# Machine-learning estimates for possibly hypothetical materials

We ran ML-r2SCAN on CaZrFe2AsP2 in R3 and found that its elastic constant C13 is 48 GPa.
When MgWTeO6 in P42nm is calculated with ML-r2SCAN+U, the elastic constant C13 is 62 GPa.
When Y5Ti2BiS13 in Pm is calculated with ML-r2SCAN, the elastic constant C13 is 45 GPa.
We ran ML-r2SCAN on La8AlFe3CuRu3 in I-42m, No. 121 and found that its elastic constant C13 is 42 GPa.
When Ca3(AcH4)3(AcO3) in Cmc21, No. 36 is calculated with ML-r2SCAN, the elastic constant C13 is 37 GPa.
When HgF2·H2O in P21/c, No. 14 is calculated with ML-r2SCAN+rVV10, the elastic constant C13 is 39 GPa.
We ran ML-r2SCAN on Mn3Fe3Si2B in Cm, No. 8 and found that its elastic constant C13 is 103 GPa.
We ran ML-r2SCAN on HfLa4Al5 in P4/mmm, No. 123 and found that its elastic constant C13 is 51 GPa.
We ran ML-r2SCAN+U on Sr4CrTaO8 in P-1 and found that its elastic constant C13 is 81 GPa.
We ran ML-r2SCAN+rVV10 on Sr(OLi)2 in P-3m1, No. 164 and found that its elastic constant C13 is 45 GPa.
When ThSi3MoIr2 in P63mc is calculated with ML-r2SCAN, the elastic constant C13 is 136 GPa.
When MgZrTeO6 in P-31c, No. 163 is calculated with ML-r2SCAN+U, the elastic constant C13 is 62 GPa.